Surrogate-model predictions

At the surrogate r2SCAN+rVV10 level, Al3Sc(111) on LaInO3(010) (orthorhombic perovskite structure) (remark: this method failed a lab check: a work of adhesion's change between two substrates) shows a work of separation of 2.8 J/m².

At the surrogate r2SCAN+rVV10 level, Re(0001) on MoB(112) (α-MoB structure) (remark: this method has passed no lab check, and failed one on pairs that react) shows a work of separation of 4.9 J/m².

At the surrogate r2SCAN+rVV10 level, beryllium(0001) on a corundum-structured alumina(01−12) substrate (remark: this method failed a lab check: a work of adhesion's change between two substrates) shows a work of separation of 1.2 J/m².

At the surrogate r2SCAN+rVV10 level, Fm-3m PbS(100) on Pm-3m CsBr(110) shows a work of separation of 0.3 J/m².

At the surrogate r2SCAN+rVV10 level, a film of hexagonal tantalum disilicide (0001) on trigonal platinum diselenide (0001) shows a work of separation of 1.1 J/m².

At the surrogate r2SCAN+rVV10 level, Fm-3m LaS(100) on Fm-3m Ac(100) shows a work of separation of 1.4 J/m².

At the surrogate r2SCAN+rVV10 level, a film of orthorhombic indium vanadate (010) on rhombohedral KLaO<sub>2</sub>(0001) shows a work of separation of 0.7 J/m².

At the surrogate r2SCAN+rVV10 level, a film of rhombohedral TlErS<sub>2</sub>(0001) on trigonal samarium oxysulfide (0001) shows a work of separation of 0.2 J/m².

According to surrogate r2SCAN+rVV10, a film of cubic zirconium dodecaboride (100) on cubic radium(110) has a work of separation of 2.3 J/m².

According to surrogate r2SCAN+rVV10, bismuth(0001) on a ceria(111) substrate (remark: this method failed a lab check: a work of adhesion's change between two substrates) has a work of separation of 0.4 J/m².

At the surrogate r2SCAN+rVV10 level, Pm-3m ZrIr3(111) on Fd-3m SrPd2(111) shows a work of separation of 3.1 J/m².

At the surrogate r2SCAN+rVV10 level, a film of cubic BaMoO<sub>3</sub>(110) on cubic ErMg(100) shows a work of separation of 2.9 J/m².

At the surrogate r2SCAN+rVV10 level, cadmium(0001) on an aluminum nitride (11−20) substrate (remark: this method failed its lab check) shows a work of separation of 0.8 J/m².

At the surrogate r2SCAN+rVV10 level, Al3Sc(111) on Y2Si2O7(110) (thortveitite structure) (remark: this method failed a lab check: a work of adhesion's change between two substrates) shows a work of separation of 1.1 J/m².

At the surrogate r2SCAN+rVV10 level, Fd-3m Bi2Ru2O7(111) on P6/mmm ThNi2(10-10) shows a work of separation of 4.3 J/m².

At the surrogate r2SCAN+rVV10 level, a film of orthorhombic calcium bromide (110) on cubic TmNiSb(110) shows a work of separation of 0.7 J/m².